Estimates, from a fitted model

Columns: ML-estimated volume per atom [Å³]; ML-estimated bulk modulus B [GPa]; ML-estimated Young's modulus [GPa]; ML-estimated ΔH_f [eV/atom]; ML-estimated modulus of rigidity [GPa]
CaAs2Cs12S18O6F12, 26.9 13.9 18 -1.71 7.1
Cd3SiS5, 22.6 47.7 54 -0.81 20
HgC4Br6, 26.3 9.0 11 0.12 4.3
Hf2Si3, 16.33 149 240 -0.71 100
Ca5Mo2Se8O28, 14.27 43.1 54 -1.79 21
RbCa0.98Tm0.02Cl1.2Br1.8, 33.2 20.2 26 -2.43 10
Na2TlAuO2, 18.65 35.8 40 -1.00 15
Rb3AsS3, 32.1 16.3 19 -1.12 7.6
RbZnPS4, 25.9 20.0 29 -0.92 11
TbSiPt2, 17.44 161 180 -1.16 66
Mg0.975In0.016Si1.7O2.301, 13.44 110 160 -2.38 65
As7.6Si0.4S9, 25.5 12.1 20 -0.20 7.9
KGa(NH2)4 [P4/n], 10.38 23.0 36 -0.37 14
LaGa3Fe4O12, 10.72 196 210 -2.19 79
LiPS2, 18.93 24.8 39 -0.77 16
AgCoRb4O4, 23.0 29.3 31 -1.25 11
SrCaAs2O7, 13.97 77 100 -2.39 37
CsCaBeSi2O6F, 13.92 75 110 -3.23 43
Mg7P10 [Fdd2], 19.33 63 100 -0.57 41
NaSr2Nb3O10, 13.54 112 160 -3.03 64
LuMg2H2, 15.01 57 90 -0.34 37
Ba3Al2Si4O14, 14.07 88 120 -3.39 47
Li2Cu3Ge4S12, 20.4 39.1 52 -0.59 20
Ga2H12Ir3Se7S2, 15.55 28.3 35 -0.34 14
FePH2F9, 11.93 22.3 30 -2.38 13
Ti13H8BNSeO, 10.76 142 200 -0.88 78
K2AlGdO4, 16.23 75 90 -2.94 35
Nd2GaSn2, 26.3 64 90 -0.79 33
SeH4C2Cl3 [P21/c], 16.16 8.2 10 -0.22 4.0
Bi0.9Sb0.1Te2Pb2RbS3, 31.0 29.8 40 -0.54 16
ZnInTe3Ag, 31.1 39.6 45 -0.39 17
As3Cd5P6O25, 12.69 64 80 -2.05 32